As₃Cu₂Fe₂P (Pm, monoclinic); ML-r2SCAN; G-modulus 72 GPa
Hf₂N₉Sr₂Ta₄ (I422, tetragonal); ML-r2SCAN; G-modulus 134 GPa
Ni₅Se₄ (I4/m, tetragonal); ML-r2SCAN; G-modulus 35.6 GPa
Cs3BaLiTa2O8 (I4/mmm); ML-r²SCAN+rVV10; G-modulus 26.8 GPa
C₅Rh₃Sr₄ (C2/m, monoclinic); ML-PBEsol; G-modulus 27.9 GPa
AgSiTe₂ (P1̄, triclinic); ML-r2SCAN; G-modulus 9.6 GPa
HfMg (Pm3̄m, cubic); ML-r²SCAN+rVV10; G-modulus 41.5 GPa
MnAu12Zn3 (P-6m2); ML-r2SCAN; G-modulus 20.3 GPa
Bi₃Mo₇NpPd₇Sb₁₄Sr₇ (C2/m, monoclinic); ML-r2SCAN; G-modulus 31.8 GPa
B₁₄Ca₅Co₁₄In₃Mo₇W₇ (P4mm, tetragonal); ML-r2SCAN; G-modulus 87 GPa
Fe₅Pd₄Pt (P4/mmm, tetragonal); ML-r2SCAN; G-modulus 68 GPa
Al₄Nb₁₈Re₂Ta₃Zn₆ (C2/m, monoclinic); ML-r2SCAN; G-modulus 57 GPa
BaSrCa3Y3Sn8 (P4/mmm); ML-r2SCAN; G-modulus 25.1 GPa
VBe2C2 (P-3m1); ML-r2SCAN; G-modulus 228 GPa
GaO₄Sr (P1, triclinic); ML-r2SCAN; G-modulus 25.5 GPa
B₂Fe₄RhW₂ (Immm, orthorhombic); ML-r2SCAN; G-modulus 112 GPa